Surrogate-model predictions

ML-estimated r2SCAN+rVV10 run on Co(10-11) [P6_3/mmc] on a Ca2ZnN2(110) [I4/mmm] substrate (remark: this method failed a lab check: work of separation) finished: work of separation per unit area = 2 J m⁻²
ML-estimated r2SCAN+rVV10 run on YMg(100) [Pm-3m] on a ScPt3(100) [Pm-3m] substrate finished: work of separation per unit area = 4.47 J m⁻²
ML-estimated r2SCAN+rVV10 run on Na(100) [Im-3m] on a ZnP2(001) [P4_32_12] substrate (remark: this method failed a lab check: work of separation) finished: work of separation per unit area = 0.76 J m⁻²
ML-estimated r2SCAN+rVV10 run on Nb2C(201) [Pnma] on a LiGa(100) [Fd-3m] substrate finished: work of separation per unit area = 2.96 J m⁻²
ML-estimated r2SCAN+rVV10 run on FePt(001) [P4/mmm] on a RuO2(110) [P4_2/mnm] substrate finished: work of separation per unit area = 3.33 J m⁻²
ML-estimated r2SCAN+rVV10 run on PrPt2(110) [Fd-3m] on a NaI(110) [Fm-3m] substrate (remark: this method failed a lab check: work of separation) finished: work of separation per unit area = 0.74 J m⁻²
ML-estimated r2SCAN+rVV10 run on CdZnTe2(112) [P-4m2] [zincblende (110)] on a NaRhO2(10-14) [R-3m] substrate finished: work of separation per unit area = 0.98 J m⁻²
ML-estimated r2SCAN+rVV10 run on ScRh3(100) [Pm-3m] on an Au2O3(010) [Fdd2] substrate (remark: this method failed a lab check: work of separation) finished: work of separation per unit area = 4.71 J m⁻²
ML-estimated r2SCAN+rVV10 run on Ru(0001)/TaSi2(10−11) interface (remark: this method has passed no lab check, and failed one on pairs that react) finished: interface separation energy = 4.55 J m⁻²
ML-estimated r2SCAN+rVV10 run on FePt(100) [P4/mmm] on an AlSb(110) [F-43m] substrate (remark: this method failed a lab check: work of separation) finished: work of separation per unit area = 2.3 J m⁻²
ML-estimated r2SCAN+rVV10 run on LaNi2(100) [Fd-3m] on a Sr3GeO(010) [Pnma] substrate (remark: this method failed a lab check: work of separation) finished: work of separation per unit area = 1.8 J m⁻²
ML-estimated r2SCAN+rVV10 run on TmIn3(110) [Pm-3m] on a Po(100) [Pm-3m] substrate finished: work of separation per unit area = 1.33 J m⁻²
ML-estimated r2SCAN+rVV10 run on Fm-3m Al(100) on Pm-3m VTc(110) finished: work of separation per unit area = 4.29 J m⁻²
ML-estimated r2SCAN+rVV10 run on Pt2Si(101) [I4/mmm] on a Ru5Si3(010) [Pbam] substrate finished: work of separation per unit area = 3.06 J m⁻²
ML-estimated r2SCAN+rVV10 run on Pm-3m PrHg(111) on Fddd RuAl2(001) (remark: this method failed a lab check: work of separation) finished: work of separation per unit area = 2.34 J m⁻²
ML-estimated r2SCAN+rVV10 run on MgAg(100) [Pm-3m] on a CaBr2(110) [Pnnm] substrate (remark: this method failed a lab check: work of separation) finished: work of separation per unit area = 0.28 J m⁻²
ML-estimated r2SCAN+rVV10 run on P6/mmm YSi2(11-20) on Im-3m Fe(110) finished: work of separation per unit area = 3.21 J m⁻²
ML-estimated r2SCAN+rVV10 run on P-3m1 CaMg2Bi2(10-11) on Fm-3m CdF2(110) finished: work of separation per unit area = 1.27 J m⁻²
ML-estimated r2SCAN+rVV10 run on Ag(100) [Fm-3m] on a RuAl(110) [Pm-3m] substrate finished: work of separation per unit area = 2.86 J m⁻²
ML-estimated r2SCAN+rVV10 run on V2GaC(0001) [P6_3/mmc] on a MoN(11-20) [P6_3mc] substrate finished: work of separation per unit area = 5.15 J m⁻²
ML-estimated r2SCAN+rVV10 run on W(110) [Im-3m] on a Mg(0001) [P6_3/mmc] substrate finished: work of separation per unit area = 2.77 J m⁻²
ML-estimated r2SCAN+rVV10 run on Ni2Ge(100) [Pnma] on a NbAs(103) [I4_1md] substrate finished: work of separation per unit area = 2.26 J m⁻²
ML-estimated r2SCAN+rVV10 run on W5Si3(100) [I4/mcm] on a CaBr2(010) [Pnnm] substrate (remark: this method failed a lab check: work of separation) finished: work of separation per unit area = 0.72 J m⁻²
ML-estimated r2SCAN+rVV10 run on Ta(100) [Im-3m] on a CaAg(111) [Cmcm] substrate finished: work of separation per unit area = 2.13 J m⁻²